Crystal; Symmetry; System; Theory; Remark; Result
ZrRu/AlN (0001); -; -; ML-r2SCAN; -; interface energy 2.39 J/m²
hexagonal La9Te8PtSe; P63/mmc; -; ML-HSE06; -; predicted band gap 0.00 eV
rhombohedral CsAlS2 (10-14); R-3m; -; ML-r²SCAN+rVV10; -; ionization energy 4.41 eV
tetragonal KYMo2O8 (2 1 1); P4/nnc; -; an ML model of the study of adsorption in HSE06+D4 (starting from r²SCAN's structures); -; adsorption energy of OH by HSE06+D4 2.05 eV
P63/mmc Ti(0001) on Amm2 BaTiO3(100); -; -; ML-r²SCAN+rVV10; this method failed a lab check; work of separation 3.25 J/m²
CoAl (110) deposited on Ga2O3 (11−20) (corundum type); -; -; ML-r²SCAN+rVV10; this method failed a lab check; work of separation 1.96 J/m²
monoclinic Mg3TeSe2; Cc; Cl dopant on a Se site; ML-HSE06; further charges may be stable; transition level above valence band (+1/0) 3.13 eV
amorphous Mo90Y10 oxide; -; -; ML-r²SCAN+rVV10; a learned potential made the glass; density 4.67 g/cm³